# Neural-network predictions for materials that may not exist (not first-principles results)

BaFe2S4 [No. 87], (132) surface
functional: ML-r2SCAN
ionization energy: 5.44 eV

UAl3 (uranium trialuminide) [No. 139]
functional: ML-r2SCAN
remark: without LO-TO splitting
highest zone-center phonon frequency: 300 cm-1

PdZn on ZnO(10-10)
functional: ML-r2SCAN
interface energy: 1.38 J/m²

NiSbAsO6 [No. 163]
functional: ML-r2SCAN
static dielectric constant: 10.6

Ga0.625Al0.375Sb/In0.75Ga0.25As0.75Sb0.25 heterojunction, (001) orientation, at the in-plane lattice constant of In0.5Ga0.5Sb
functional: ML-HSE06 with spin–orbit coupling
remark: this method failed a lab check
hole barrier from the first layer into the second: 0.10 eV

Tb2TiNb3Ge2Os [No. 5], (100) surface
functional: ML-r2SCAN
adsorption energy of S by r2SCAN: -3.68 eV

Rb2NiTiO4 [No. 10], (111) surface
functional: ML-r2SCAN
ionization energy: 3.02 eV

Mn3GeO8 [No. 21], neutral Mn vacancy, manganese-rich environment
functional: ML-r2SCAN
formation energy: 9.59 eV

Na-Si-Al-Zr-O glass (cation ratio Na:Si:Al:Zr = 30:26:25:19)
functional: ML-r2SCAN+rVV10
remark: a learned potential made the glass
density: 3.11 g/cm³

YHoIn4Ag2As4Se4 [No. 115], (103) surface
functional: ML-r2SCAN+rVV10
surface energy: 0.70 J/m2

NaAlH4 [Pnma]
functional: ML-HSE06
estimated band gap: 6.11 eV

V2CH [R-3m]
functional: ML-r2SCAN
shear modulus: 144 GPa

C6H2N10O10 [P21/c]
functional: ML-r2SCAN+rVV10
mean electron effective mass: 11.6 m_e

InAs/In0.5Al0.3125Ga0.1875P heterojunction, (110) orientation, at the in-plane lattice constant of InAs
functional: ML-HSE06 with spin–orbit coupling
remark: this method failed a lab check
hole barrier from the first layer into the second: 0.24 eV

Sc4CuPtO8 [P-1]
functional: ML-r2SCAN
remark: without LO-TO splitting
highest zone-center phonon frequency: 666 cm-1

Sr2YAgS4 [No. 10]
functional: ML-r2SCAN+rVV10
mean electron effective mass: 0.50 m_e

In3SnS6 [Ia-3]
functional: ML-r2SCAN
bulk modulus: 62 GPa

melt-quenched amorphous Hf–Zr–Al–O–N (28.3 at.% Hf, 7.1 at.% Zr, 1.9 at.% Al, 40.8 at.% O and 21.9 at.% N)
functional: ML-r2SCAN+rVV10
remark: a learned potential made the glass
density: 8.87 g/cm³

K3Ti2ON3 [No. 62]
functional: ML-r2SCAN
estimated band gap: 2.37 eV

Ti2Pd3 on GaN(000-1)
functional: ML-r2SCAN with HSE06 band edges
remark: this method failed a lab check
electron barrier: 0.85 eV

Ga5Fe5CuO16 [No. 147], (0001) surface
functional: ML-r2SCAN
surface energy: 1.05 J/m2

YPd7 [Fm-3m], (111) surface
functional: ML-r2SCAN
surface energy: 1.44 J/m2

Zn3In28CrN32 [P3m1]
functional: ML-r2SCAN
electronic permittivity: 8.8

CdSe/Zn0.5Cd0.5S0.125Se0.125Te0.75 on GaSb(110)
functional: ML-HSE06 with spin–orbit coupling
remark: this method failed a lab check
electron barrier from the first layer into the second: 0.69 eV

P63/mcm Zr5Si3(10-10) on Fm-3m GeTe(110)
functional: ML-r2SCAN+rVV10
remark: this method failed a lab check
work of separation: 2.71 J/m²

CaAcCoCuGe2P2 [No. 25]
functional: ML-r2SCAN
bulk modulus: 85 GPa

MgS (100)/BaTiF6 (10-10) stack
functional: ML-r2SCAN+rVV10 with HSE06 band edges
valence offset (film less substrate): 5.14 eV

Sc5Nb6In5Pd6 [No. 156]
functional: ML-r2SCAN
shear modulus: 53 GPa

Sc4CoAu [No. 15], (31-1) surface
functional: ML-r2SCAN
work function: 3.31 eV

LiFeS2 [No. 139]
functional: ML-r2SCAN+U
formation energy: -0.85 eV/atom

SbMgO(PO4) [No. 14]
functional: ML-r2SCAN+U and HSE06
electronic permittivity: 3.16

CuTe [Pmma], (113) surface
functional: ML-r2SCAN+rVV10
work function: 4.93 eV